Surrogate-model predictions

formula  functional  remark  work of separation [J/m²]
AlInN₂(100) (Pmc2₁) [wurtzite (11-20)]/C(100) (Fd3̄m) stack  ML-predicted r²SCAN+rVV10  -  4.42
Mo(110) (Im3̄m)/AgBr(100) (Fm3̄m) stack  ML-predicted r²SCAN+rVV10  this method failed a lab check: work of separation  1.76
GeO₂(101̄0) (P3₁21)/AlF₃(101̄1) (R3̄c) stack  ML-predicted r²SCAN+rVV10  -  1.88
PdAs₂(100) (Pa3̄)/TbTe(100) (Fm3̄m) stack  ML-predicted r²SCAN+rVV10  -  1.46
interface between Au(111) and Mg-terminated aluminium diboride-structured MgB₂(0001)  ML-predicted r²SCAN+rVV10  this method has passed no lab check, and failed one on pairs that react  3.03
I41md NbAs(001) on R-3m BaGeF6(11-20)  ML-predicted r²SCAN+rVV10  this method failed a lab check: work of separation  1.01
Ir(111) (Fm3̄m)/AgLaOS(102) (P4/nmm) stack  ML-predicted r²SCAN+rVV10  this method failed a lab check: work of separation  1.79
TaN(101̄1) (P6̄m2)/RbHoO₂(101̄1) (R3̄m) stack  ML-predicted r²SCAN+rVV10  this method failed a lab check: work of separation  0.86
SrSn₂As₂(0001) (R3̄m)/PdCoO₂(0001) (R3̄m) stack  ML-predicted r²SCAN+rVV10  -  2.52
LiC(011) (Immm)/SrO₂(001) (I4/mmm) stack  ML-predicted r²SCAN+rVV10  -  0.84
I4/mcm Hf2Si(211) on I41md TaP(001)  ML-predicted r²SCAN+rVV10  -  4.27
P4/mbm Mo3B2(201) on P-6m2 MoC(10-10)  ML-predicted r²SCAN+rVV10  -  5.02
SrSn(010) (Cmcm)/WC(101̄1) (P6̄m2) stack  ML-predicted r²SCAN+rVV10  -  1.49
CoSn(101̄0) (P6/mmm)/ZrNi₃(101̄0) (P6₃/mmc) stack  ML-predicted r²SCAN+rVV10  -  4.07
Fm-3m PbSe(110) on Pa-3 SrN2O6(110)  ML-predicted r²SCAN+rVV10  -  0.24
NbIr(100) (P4/mmm)/ErAs(100) (Fm3̄m) stack  ML-predicted r²SCAN+rVV10  -  2.86
PbS(100) (Fm3̄m)/AlSb(110) (F4̄3m) stack  ML-predicted r²SCAN+rVV10  -  0.78
LuPd(100) (Pm3̄m)/SmRh(111) (Pm3̄m) stack  ML-predicted r²SCAN+rVV10  -  3.38
Mg(101̄0) (P6₃/mmc)/DyH₂(111) (Fm3̄m) stack  ML-predicted r²SCAN+rVV10  -  1.06
HfB₁₂(100) (Fm3̄m)/Al(100) (Fm3̄m) stack  ML-predicted r²SCAN+rVV10  -  2.98
I41/amd Sn(101) on Fd-3m LaNi2(100)  ML-predicted r²SCAN+rVV10  -  2.52
I4/mmm Pa(110) on P42/mnm NiF2(101)  ML-predicted r²SCAN+rVV10  this method failed a lab check: work of separation  1.71
Cmcm CaTi2O4(021) on P42/mnm IrO2(101)  ML-predicted r²SCAN+rVV10  -  4.48
Mo₃Si(100) (Pm3̄n)/Ba₂ZnSb₂(010) (Ibam) stack  ML-predicted r²SCAN+rVV10  this method failed a lab check: work of separation  1.78